Properties predicted by machine learning for real and hypothetical materials.

crystal; symmetry; case; theory; result
In9Ho3Sr; C2/m; -; ML-DFT (r2SCAN); T_vis of a 10 nm film 17 %
Ga3Au2Sc2; Cmcm; -; ML-DFT (r2SCAN); imaginary part of the dielectric constant due to interband transitions at 0.75 eV 40
Hg2YTeSe3; Pnnm; -; ML-r²SCAN+rVV10; C44 14 GPa
Sc4AlC3; P63/mmc; -; ML-DFT (r2SCAN); lowest free-carrier plasma energy 0.3 eV
BiCuTlO4; C2/c; -; ML-r²SCAN+U; T_MFA 64 K
Zn5Co6Ge; Immm; -; ML-DFT (r2SCAN); average volume per atom 12 Å³/atom
Ti3Mg2P2SeO4; I-4; -; ML-DFT (r2SCAN); sub-gap reflectivity R 0.27
Na3BAs2; C2/c; -; ML-r²SCAN+rVV10; zero-point vibrational energy (ZPVE) 39 meV per atom
Al4Pt2La3; C2/m; -; ML-DFT (r2SCAN); bulk modulus under hydrostatic loading 76 GPa
Sn2Ag2Ba2Sr; R-3m; -; ML-DFT (r2SCAN); cohesive energy Ec including the spin-orbit interaction 3.1 eV/atom
BiKS2; P21/c; at 300 K; ML-r²SCAN+rVV10; median free path ℓ of the phonons that carry heat 11 nm
TiK4O4; P-1; -; ML-DFT (r2SCAN); maximum phonon gap 216 cm⁻¹
Mg3SiIr5Au3; Fm-3m; -; ML-DFT (r2SCAN); Poisson's coefficient ν 0.35
Mn3NiMgO8; R-3m; at 300 K; ML-r²SCAN+U; median free path ℓ of the phonons that carry heat 69 nm
Ni2Zr3Y; Pmmn; -; ML-DFT (r2SCAN); reflectivity at the dip wavelength 48 %
SrLaIr2P2; P63/mmc; -; ML-DFT (r2SCAN); dip position in the reflection spectrum 501 nm
NiRh4Au3; I4/mmm; -; ML-DFT (r2SCAN); Poisson's coefficient ν 0.35
NiPtLaCa; R3m; -; ML-r²SCAN+rVV10; ωp,max 3.7 eV
SrCo(NO4)F; P212121; -; ML-hybrid DFT (HSE06); αe 9 Å³ per formula unit
Cd2S2Te6; R-3; at 300 K; ML-r²SCAN+rVV10; phonon frequency below which 50% of the heat is carried 24 cm⁻¹
GaIn3Sc2La3; P-6; -; ML-DFT (r2SCAN); imaginary part of the dielectric constant due to interband transitions at 1.5 eV 26
HfLiRbS3; Cmcm; hydrogen interstitial; ML-r²SCAN, against HSE06's band edges; depth ΔE of the deepest defect level from the closer of Ec and Ev 0.5 eV
Ba5BF13; P21/c; -; ML-r²SCAN+rVV10 shifted to the HSE06 gap; static refractive index n(0) 1.50
Ga2Pt9Co; P4/mmm; -; ML-DFT (r2SCAN); spin polarization P at the Fermi energy 0 %